InBiSr₂Se₅ (space group Cmc2₁)
functional: ML-r2SCAN+rVV10
estimated dE_g/d ln V: 0.3 eV

WMnBaO₆ (space group C2)
functional: ML-r2SCAN+U
estimated dE_g/d ln V: -1.3 eV

Cr₂Sr₃O₈ (space group Cc)
functional: ML-r2SCAN+U
estimated dE_g/d ln V: 0.3 eV

C₁₄H₁₀N₂MgO₄Mo₄ (space group P1̄)
functional: ML-r2SCAN+rVV10
estimated dE_g/d ln V: 0.6 eV

CoBO3 (space group Pnma)
functional: ML-r2SCAN+U
estimated dE_g/d ln V: -2.7 eV

AlNi₂SbO₆ (space group I4₁/a)
functional: ML-r2SCAN+U
estimated dE_g/d ln V: -5.1 eV

Cu₂Ba₂SSeF₂ (space group P4mm)
functional: ML-r²SCAN
estimated dE_g/d ln V: 0.1 eV

Ba3Hf3In2FeTe13 (space group I-4)
functional: ML-r²SCAN
estimated dE_g/d ln V: 0.9 eV

cubic Cr₃B₇O₁₃Br boracite
functional: ML-r2SCAN+U
estimated dE_g/d ln V: -1.9 eV

Na₇O₆P (space group Cc)
functional: ML-r²SCAN
estimated dE_g/d ln V: -3.0 eV

PaGaSr₂O₆ (space group P2₁/c)
functional: ML-r²SCAN
estimated dE_g/d ln V: -2.0 eV

Zn2Fe3SiWO10 (space group R3m)
functional: ML-r2SCAN+U
estimated dE_g/d ln V: 0.8 eV